Properties predicted by machine learning for materials that may not exist.

When a (1 0 0)-oriented K$_{2}$NaCrH$_{6}$ surface [Fm$\bar{3}$m] (from the bulk band edges) is calculated with ML-r²SCAN, the ionization potential is 3.87 eV.
When a (0 0 1)-oriented Sr$_{3}$Cu$_{2}$O$_{5}$ surface [Immm] (from the bulk band edges) is calculated with ML-HSE06, the ionization potential is 3.78 eV.
When the (100) surface of Mn2VAsO6 [P21/c] (from the bulk band edges) is calculated with ML-HSE06, the ionization potential is 6.23 eV.
We ran ML-HSE06 on a (1 2 1)-oriented RbYMg$_{2}$O$_{8}$ surface [Pnma] (from the bulk band edges) and found that its ionization potential is 6.07 eV.
We ran ML-r²SCAN+rVV10 on a (1 1 0)-oriented Y$_{8}$Zn$_{3}$C$_{2}$F$_{38}$ surface [C2/c] (from the bulk band edges) and found that its ionization potential is 9.88 eV.
We ran ML-HSE06 on the (101) surface of KZn4(BO3)3 [P2/c] (from the bulk band edges) and found that its ionization potential is 7.34 eV.
When the (0001) surface of Mg3Bi2Te2S4 [R-3m] (from the bulk band edges) is calculated with ML-HSE06, the ionization potential is 5.42 eV.
We ran ML-HSE06 on a (0001)-oriented WMoS$_{4}$ surface [P$\bar{3}$m1] (from the bulk band edges) and found that its ionization potential is 5.52 eV.
We ran ML-r²SCAN+U on the (1 0 $\bar{1}$) face of Ca$_{2}$CoAl$_{2}$Si$_{3}$S$_{12}$(SH) [P2$_{1}$/m] (from the bulk band edges) and found that its ionization potential is 6.15 eV.
When the (111) surface of K2RbGaO4 [Fddd] (from the bulk band edges) is calculated with ML-HSE06, the ionization potential is 4.01 eV.
We ran ML-r²SCAN on a (1 1 0)-oriented Dy$_{2}$PuSe$_{5}$ surface [Pnma] (from the bulk band edges) (remark: 4f levels left out) and found that its ionization potential is 5.50 eV.
We ran ML-r²SCAN+rVV10 on a (1 1 8)-oriented Cs$_{4}$SBr$_{2}$ surface [I4$_{1}$/amd] (from the bulk band edges) and found that its ionization potential is 2.99 eV.
We ran ML-HSE06 on a (0 0 1)-oriented Y$_{2}$Sc$_{4}$Nb$_{6}$Te$_{5}$Se$_{13}$ surface [C2/m] (from the bulk band edges) and found that its ionization potential is 3.98 eV.
We ran ML-HSE06 on a (1 0 1)-oriented Ba$_{2}$Bi(CO$_{3}$)$_{3}$F surface [P2$_{1}$/m] (from the bulk band edges) and found that its ionization potential is 7.18 eV.
When the (001) surface of Cs2LiLa(BO3)2 [P21/c] (from the bulk band edges) is calculated with ML-r²SCAN, the ionization potential is 4.06 eV.
We ran ML-r²SCAN+rVV10 on the (01-12) surface of Li6Ga2GeSe10 [P3m1] (from the bulk band edges) and found that its ionization potential is 5.37 eV.
When a (1 1 0)-oriented Zr$_{2}$Ni$_{2}$GaBi surface [I$\bar{4}$2d] (from the bulk band edges) is calculated with ML-r²SCAN, the ionization potential is 4.25 eV.
When a (1 3 0)-oriented YI$_{3}$ surface [Cmcm] (from the bulk band edges) is calculated with ML-r²SCAN+rVV10, the ionization potential is 6.25 eV.
We ran ML-r²SCAN+U on a (1 1 2)-oriented BaCd$_{2}$V$_{2}$O$_{8}$ surface [I4$_{1}$/acd] (from the bulk band edges) and found that its ionization potential is 6.97 eV.
We ran ML-r²SCAN on a (1 0 2)-oriented In$_{2}$AsP surface [I$\bar{4}$2d] (from the bulk band edges) and found that its ionization potential is 5.20 eV.
When the (111) surface of SbMoO4 [Cmmm] (from the bulk band edges) is calculated with ML-HSE06, the ionization potential is 5.28 eV.
We ran ML-r²SCAN+rVV10 on a (1 1 0)-oriented Ba$_{5}$Bi$_{6}$ surface [Fdd2] (from the bulk band edges) and found that its ionization potential is 3.71 eV.
When a (0 1 0)-oriented Ba$_{2}$SrAs$_{4}$ surface [Fdd2] (from the bulk band edges) is calculated with ML-HSE06, the ionization potential is 3.51 eV.
When a (2 1 1)-oriented PbZn$_{6}$In$_{8}$Se$_{20}$ surface [I$\bar{4}$] (from the bulk band edges) is calculated with ML-r²SCAN, the ionization potential is 6.01 eV.